amorphous Si36B45Ti19 by ML-DFT (r2SCAN) (remark: a learned potential made the glass) -> gravimetric density 4.2 g/cm³
amorphous Mg70Ti30 oxide by ML-r2SCAN+rVV10 (remark: a learned potential made the glass) -> gravimetric density 3.3 g/cm³
amorphous Zr<sub>0.69</sub>Y<sub>0.31</sub> by ML-DFT (r2SCAN) (remark: a learned potential made the glass) -> gravimetric density 5.8 g/cm³
amorphous In77Zn14Si9 oxide by ML-r2SCAN+rVV10 (remark: a learned potential made the glass) -> gravimetric density 6.4 g/cm³
amorphous Co<sub>0.85</sub>Nb<sub>0.08</sub>P<sub>0.07</sub> by ML-DFT (r2SCAN) (remark: a learned potential made the glass) -> gravimetric density 8.7 g/cm³
amorphous Si92Ga8 oxide by ML-r2SCAN+rVV10 (remark: a learned potential made the glass) -> gravimetric density 2.3 g/cm³
amorphous Zn<sub>0.67</sub>Si<sub>0.15</sub>Al<sub>0.13</sub>Sn<sub>0.05</sub>O<sub>1.27</sub> by ML-r2SCAN+rVV10 (remark: a learned potential made the glass) -> gravimetric density 4.7 g/cm³
amorphous Si20Te72Se8 by ML-r2SCAN+rVV10 (remark: a learned potential made the glass) -> gravimetric density 4.8 g/cm³